Estimates from a network trained on simulations for possibly hypothetical materials

ML-r2SCAN+rVV10 with HSE06 band edges run on Nb₃Sn(110) (Pm3̄n)/NiSi₃P₄(101) (I4̄2m) interface (remark: this method failed a lab check) finished: electron barrier = 0.4 eV